Estimates, from a fitted model

Each compound, then its ML-estimated in-plane lattice constant [Å]
cubic Cu0.424Tl0.106Fe0.54Cr2.05Se4 (Fd-3m, no. 227) is 10.49
Ho2Al4NiN2 (I4/mmm) is 3.806
trigonal Zn2BH8C3.95Se0.05N2O3 (P321, no. 150) is 8.62
cubic PrCr4Cu3O12 (praseodymium chromium copper oxide) (Im-3, no. 204) is 7.29
hexagonal P0.24V0.17Zr0.153Yb0.017Hg0.17Co0.17Fe0.08 (P63/mmc, no. 194) is 5.794
Al3CoFeIr (Pm-3m) is 3.515
hexagonal HfLuGeC (P63/mmc, no. 194) is 3.458
ZnNiN (P42/mmc) is 3.760
hexagonal Dy6Ni(SnSe7)2 (P63, no. 173) is 10.00
hexagonal NdZnSe (neodymium zinc selenide) (P-62m, no. 189) is 4.965
Tb6Mg(SnSe7)2 (P63) is 10.17
hexagonal La5In3 intermetallic (P63/mcm, no. 193) is 9.28
Nb0.87C0.3B1.7 (P6/mmm) is 3.371
hexagonal Sc0.9Ta0.1Ru2 intermetallic (P63/mmc, no. 194) is 5.146
tetragonal KGaCoF6 (potassium gallium cobalt fluoride) (P42/mnm, no. 136) is 7.07
cubic Cu3Si0.05Pd0.175N0.95 (Pm-3m, no. 221) is 5.767
cubic LaSn1.6Pb1.4 intermetallic (Pm-3m, no. 221) is 4.607
Be3Ni2P10 (F-43m) is 6.94
Cd3PBrO4 (P213) is 8.53
cubic Ni1.3Al0.6Mg0.05Ga0.05 intermetallic (Pm-3m, no. 221) is 4.536
tetragonal ZnSrP2 (zinc strontium phosphide) (I4/mmm, no. 139) is 4.550
hexagonal TbSe5 (terbium selenide) (P6/mmm, no. 191) is 6.270
tetragonal Ti0.779Sr0.041Ta0.1Pb1.08 intermetallic (P4/mmm, no. 123) is 7.20
hexagonal SrAs4Ru6 (P-6m2, no. 187) is 7.25
tetragonal Sr0.3Ca0.7Fe2As2 (strontium calcium iron arsenide) (I4/mmm, no. 139) is 3.928
trigonal MgZn2N2 (magnesium zinc nitride) (P-3m1, no. 164) is 3.368
cubic KTa0.94Nb0.06O3 (potassium tantalum niobium oxide) (Pm-3m, no. 221) is 3.988
hexagonal Ce2Ir7 intermetallic (P63/mmc, no. 194) is 5.610
FeTi0.95Mn0.05 (Pm-3m) is 3.232
tetragonal Sr2Ru7C8 (strontium ruthenium carbide) (P42/m, no. 84) is 6.45
tetragonal TbSbTe (P4/nmm, no. 129) is 4.260
cubic Er4Rh7In6 intermetallic (Im-3m, no. 229) is 7.56